Rough figures, taken from calculations and perturbed at random.

Going by approximate r2SCAN+rVV10 with HSE06 band edges, the VBO (bottom layer − the top layer) for MoSSe/WSSe bilayer (remark: this method failed a lab check: barrier for holes) should be 0.15 eV.
Next is MoTeSe/platinum diselenide bilayer (remark: this method failed a lab check: barrier for holes), where approximate r2SCAN+rVV10 with HSE06 band edges puts the VBO (bottom layer − the top layer) at 0.23 eV.
Approximate r2SCAN+rVV10 with HSE06 band edges predicts the VBO (bottom layer − the top layer) for indium oxybromide/tin diselenide bilayer (remark: this method failed a lab check: barrier for holes) to be 1.7 eV.
The approximate r2SCAN+rVV10 with HSE06 band edges VBO (bottom layer − the top layer) for In2Se3-oct on InSe (remark: this method failed a lab check: barrier for holes) is 0.01 eV.
[approximate r2SCAN+rVV10 with HSE06 band edges] The VBO (bottom layer − the top layer) for HfSSe/Mo0.75W0.25Te2 bilayer (remark: this method failed a lab check: barrier for holes) is 0.9 eV.
Approximate r2SCAN+rVV10 with HSE06 band edges predicts the VBO (bottom layer − the top layer) for lanthanum oxybromide/molybdenum trioxide bilayer (remark: this method failed a lab check: barrier for holes) to be -2.22 eV.
